Properties predicted by machine learning for real and hypothetical materials.

Calculations on PaSc2Tl2S6 (C2/m) with ML-r2SCAN+rVV10 shifted to the HSE06 gap yield a Δn at 589 nm of 0.251.
With ML-r2SCAN shifted to the HSE06 gap, we obtain for PdFrF4 (C2/c) a Δn at 589 nm of 0.49.
With ML-r2SCAN+U+rVV10 shifted to the HSE06 gap, we obtain for Mn2Cu7Si6O21 (P321) a Δn at 589 nm of 0.102.
With ML-r2SCAN+rVV10 shifted to the HSE06 gap, we obtain for C28F18Cr4O4S4 (P-1) a Δn at 589 nm of 0.79.
Calculations on Ba4SbNTe (Cmcm) with ML-r2SCAN+rVV10 shifted to the HSE06 gap yield a Δn at 589 nm of 0.187.
Calculations on Zn2LaPN4 (I-42m) with ML-r2SCAN shifted to the HSE06 gap+SOC yield a Δn at 589 nm of 0.097.
With ML-r2SCAN+rVV10 shifted to the HSE06 gap, we obtain for C2H6Cd (P2_1/c) a Δn at 589 nm of 0.097.
Calculations on ZnSnF6 (R-3) with ML-r2SCAN shifted to the HSE06 gap yield a Δn at 589 nm of 0.0033.
With ML-r2SCAN+rVV10 shifted to the HSE06 gap, we obtain for URbI6 (C2/m) a Δn at 589 nm of 0.228.
With ML-r2SCAN shifted to the HSE06 gap, we obtain for Zn2BeN2 (P-3m1) a Δn at 589 nm of 0.213.
Calculations on Mo16Y15LaO48 (Cm) with ML-r2SCAN+U shifted to the HSE06 gap yield a Δn at 589 nm of 0.063.
Calculations on SrGeWO5 (C2/c) with ML-r2SCAN+U shifted to the HSE06 gap yield a Δn at 589 nm of 0.97.
With ML-r2SCAN shifted to the HSE06 gap, we obtain for MgSc2S4 (I-42d) a Δn at 589 nm of 0.033.
With ML-r2SCAN shifted to the HSE06 gap, we obtain for Li2PdN2 (P2) a Δn at 589 nm of 1.42.
Calculations on C14H4N2O8Ra2 (C2/c) with ML-r2SCAN+rVV10 shifted to the HSE06 gap yield a Δn at 589 nm of 0.39.
With ML-r2SCAN shifted to the HSE06 gap, we obtain for Y4N2SeS2 (C2/m) a Δn at 589 nm of 0.088.